{"compound": "film of CsO(011) (Immm) on Co2FeAl(110) (Fm-3m)", "method": "ML-r2SCAN+rVV10", "remark": "this method failed a lab check", "separation work [J m-2]": 0.54}
{"compound": "film of NaBr(100) (Fm-3m) on Cu(100) (Fm-3m), coincidence cell 3", "method": "ML-r2SCAN+rVV10", "remark": "this method failed a lab check", "separation work [J m-2]": 0.61}
{"compound": "film of Nb(111) (Im-3m) on Sr2In2O5(100) (Ima2)", "method": "ML-r2SCAN+rVV10", "remark": "this method failed a lab check", "separation work [J m-2]": 3.94}
{"compound": "film of Li3PO4(100) (Pnma) on PtTe2(0001) (P-3m1), coincidence cell 2", "method": "ML-r2SCAN+rVV10", "remark": "this method failed a lab check", "separation work [J m-2]": 0.32}
{"compound": "film of Re(0001) (P63/mmc) on BaSnO3(110) (Pm-3m)", "method": "ML-r2SCAN+rVV10", "remark": "this method failed a lab check", "separation work [J m-2]": 2.21}
{"compound": "film of Ga2O3(100) (C2/m) on TaP(001) (I41md)", "method": "ML-r2SCAN+rVV10", "remark": "this method failed a lab check", "separation work [J m-2]": 2.80}
{"compound": "film of PrHg(110) (Pm-3m) on Cu2MgSiSe4(010) (Pmn21)", "method": "ML-r2SCAN+rVV10", "remark": "this method failed a lab check", "separation work [J m-2]": 1.26}
{"compound": "film of Pb3O4(110) (Pbam) on KNdTe2(0001) (R-3m), coincidence cell 2", "method": "ML-r2SCAN+rVV10", "remark": "this method failed a lab check", "separation work [J m-2]": 0.56}
{"compound": "film of CuInO2(11-20) (R-3m) on LaBO3(101) (Pnma)", "method": "ML-r2SCAN+rVV10", "remark": "this method failed a lab check", "separation work [J m-2]": 1.31}
{"compound": "film of TiC(100) (Fm-3m) on NiB(010) (Cmcm)", "method": "ML-r2SCAN+rVV10", "remark": "this method failed a lab check", "separation work [J m-2]": 2.38}
{"compound": "film of Cu2SnS3(010) (Cc) on Sr2GeSe4(100) (Ama2), coincidence cell 4", "method": "ML-r2SCAN+rVV10", "remark": "this method failed a lab check", "separation work [J m-2]": 0.65}
{"compound": "film of YFeO3(110) (Pnma) on Ba2ZnSb2(010) (Ibam)", "method": "ML-r2SCAN+rVV10", "remark": "this method failed a lab check", "separation work [J m-2]": 1.07}